Values estimated by a neural network for possibly hypothetical materials (not first-principles results)

Task: estimate the ML-DFT (r2SCAN) result for the (111) surface of BaScAlGeO6 in P4/nmm.
Answer: ionization potential (IP) 5.59 eV

Q: What does ML-DFT (r2SCAN) give for magnesium in nickel at 650 K?
A: The segregation free energy at grain boundaries (ΔF_seg) is -0.56 eV.

Task: estimate the ML-DFT (r2SCAN) result for Na2Ba2UO2S4 in P-1.
Answer: clamped-ion dielectric permittivity ε(∞) 4.55

Task: estimate the ML-hybrid DFT (HSE06) result for Sc4Bi3Te in Pm-3m.
Answer: predicted electronic band gap 0.00 eV

Q: What does ML-r2SCAN+rVV10 give for K2Na3Al5Se10 in Cmmm?
A: The hole effective mass is 1.63 m_0.

Task: estimate the ML model of a dielectric-dependent hybrid + SOC result for the junction between LaLuO3 and Sr0.5Pb0.5Hf0.5Ti0.5O3 on LaGaO3(001) (remark: this method failed a lab check).
Answer: valence band offset E_v(LaLuO3) − E_v(Sr0.5Pb0.5Hf0.5Ti0.5O3) -0.35 eV

Q: What does ML-r2SCAN+rVV10 give for a two-layer TaSe2Cl2 slab (remark: this method failed a lab check)?
A: The work of separation is 0.234 J/m^2.

Q: What does ML-DFT (r2SCAN) give for Pd4Sc in P-3m1?
A: The bulk modulus B_0 is 159 GPa.

Q: What does ML-r2SCAN+U+rVV10 and HSE06 give for VF3·2H2O in P21/c?
A: The static dielectric constant ε_0 is 5.21.

Q: What does ML-r2SCAN+rVV10 give for bilayer IrCuP2S6 (remark: this method failed a lab check)?
A: The work of separation is 0.295 J/m^2.

Task: estimate the ML-r2SCAN+rVV10 result for amorphous Mg-W-O (cation ratio Mg:W = 75:25) (remark: a learned potential made the glass).
Answer: per-atom formation energy -2.69 eV atom⁻¹

Task: estimate the ML-r2SCAN+rVV10 result for Pnma CsPbBr3(010) with a Fm-3m Pt(100) overlayer (remark: this method failed a lab check).
Answer: work of separation 1.25 J/m^2

Task: estimate the ML-DFT (r2SCAN) result for a Ti3Pt5 contact to Ge(111).
Answer: interfacial energy γ 0.71 J/m^2

Task: estimate the ML-DFT-LDA result for a (110)-oriented SmNi2Ge surface in Pnma.
Answer: electron work function 3.97 eV

Task: estimate the ML-DFT (r2SCAN) result for NbVIr2Sn2 in Pm.
Answer: formation enthalpy -0.52 eV atom⁻¹

Q: What does ML-DFT (r2SCAN) give for Nd2Zn17 in R-3m?
A: The shear modulus μ is 63 GPa.